Surrogate-model predictions

[surrogate r2SCAN+rVV10] Pnma Ni2Ge(100) on I4/mmm NbGa3(112): interface separation energy = 2.76 J/m²
[surrogate r2SCAN+rVV10] P63/mmc Be(10-11) on P4/mmm CoPt(100): interface separation energy = 4.53 J/m²
[surrogate r2SCAN+rVV10] Fm-3m K2PdCl6(100) on P-4m2 HgCdTe2(001) [zincblende (100)]: interface separation energy = 0.24 J/m²
[surrogate r2SCAN+rVV10] film of TiB₂(10-12) on BP(110) (remark: this method failed a lab check: work of separation): interface separation energy = 2.66 J/m²
[surrogate r2SCAN+rVV10] film of WSe₂(0001) on MgBe₂N₂(10-11): interface separation energy = 0.44 J/m²
[surrogate r2SCAN+rVV10] film of Zr(10-10) on TbHg(110): interface separation energy = 2.81 J/m²
[surrogate r2SCAN+rVV10] film of NbAu₂(11-20) on Cu₃Al(021): interface separation energy = 3.36 J/m²
[surrogate r2SCAN+rVV10] P42/mnm V8N(100) on Pm-3m TiRe(110): interface separation energy = 6.5 J/m²
[surrogate r2SCAN+rVV10] Sn(100) on TiB(101) (FeB structure) (remark: this method has passed no lab check, and failed one on pairs that react): work of interfacial separation per unit area = 2.3 J/m²
[surrogate r2SCAN+rVV10] film of Nb₃Au(100) on TiAlN₂(001) [rock salt (100)]: interface separation energy = 2.96 J/m²
[surrogate r2SCAN+rVV10] film of RuO₂(110) on CaMg₂N₂(0001) (remark: this method failed a lab check: work of separation): interface separation energy = 1.51 J/m²
[surrogate r2SCAN+rVV10] Cmcm Y3Ge4(001) on Fm-3m ZrB12(100): interface separation energy = 2.63 J/m²
[surrogate r2SCAN+rVV10] R-3m Bi(01-12) on R-3m Sr3P2O8(0001) (remark: this method failed a lab check: work of separation): interface separation energy = 0.28 J/m²
[surrogate r2SCAN+rVV10] film of La₂BiO₂(101) on SrBi₂O₄(100) (remark: this method failed a lab check: work of separation): interface separation energy = 0.5 J/m²
[surrogate r2SCAN+rVV10] film of ZrTe(11-20) on BaSe(100) (remark: this method failed a lab check: work of separation): interface separation energy = 0.51 J/m²
[surrogate r2SCAN+rVV10] film of Cu(111) on Ba₃Nb₂O₈(0001) (remark: this method failed a lab check: work of separation): interface separation energy = 0.38 J/m²
[surrogate r2SCAN+rVV10] Pm-3n Mo3Ge(100) on Pnma SrCO3(101) (remark: this method failed a lab check: work of separation): interface separation energy = 1.04 J/m²
[surrogate r2SCAN+rVV10] film of TbHg(100) on HfGe₂(010): interface separation energy = 3.12 J/m²
[surrogate r2SCAN+rVV10] film of HoMg(100) on Ga₂AsP(001) [zincblende (100)] (remark: this method failed a lab check: work of separation): interface separation energy = 2.87 J/m²
[surrogate r2SCAN+rVV10] film of Ti₂O(01-11) on GaAs(100) (remark: this method failed a lab check: work of separation): interface separation energy = 2.19 J/m²
[surrogate r2SCAN+rVV10] film of Ti₃O(10-10) on ScPt(110): interface separation energy = 2.89 J/m²
[surrogate r2SCAN+rVV10] Cr(110) deposited on Al-terminated Ta₂AlC(0001) (remark: this method has passed no lab check, and failed one on pairs that react): work of interfacial separation per unit area = 3.74 J/m²
[surrogate r2SCAN+rVV10] film of Cr(111) on TiSi(001): interface separation energy = 3.19 J/m²
[surrogate r2SCAN+rVV10] film of SrHg(110) on MgPd(111): interface separation energy = 2.12 J/m²